Estimates, from a fitted model

For each compound: ML-estimated band gap [eV]; ML-estimated formation enthalpy [eV/atom]; ML-estimated Debye θ [K]; ML-estimated thermal expansion coefficient α [ppm/K]
CuVLa₂O₆ 0.97 -2.92 390 12
Cu₂Si₀.₈₅Ge₀.₁₅S₃ 2.28 -0.54 354 9
monoclinic La₀.₆Eu₀.₄Ga₃B₄O₁₂ [C2/c] 3.93 -2.70 548 6.6
Cs₀.₁₉Rb₀.₃₁SiPb₁.₇₅S₄ 2.27 -0.78 183 19
SrHCl0.5I0.5 4.42 -1.59 229 25
Ba₁₀B₃I₃O₁₃ 4.53 -2.94 216 16
Zn₃SrCl₈ 5.97 -1.79 200 21
LaCu0.9Cr0.1SO 2.40 -2.27 322 14
CuCd₃Zr₃F₂₀ 4.44 -3.24 304 12
cubic K₀.₀₂Rb₀.₉₈I [Fm-3m] 5.90 -1.71 108 41
Sn₃AgCs₃Se₈ 1.77 -0.79 137 23
Cs2ZnGeS4 3.55 -1.16 174 25
KLa₀.₀₁Pr₀.₉₉O₂ 4.58 -2.90 357 14
Ti₀.₀₅₅₈Zr₁.₈₀₄₂CuS₄ 1.07 -1.50 299 9
V₄Na₂BaO₁₂ 2.75 -2.55 337 13
F₄WN₂O₃ 4.03 -1.24 193 32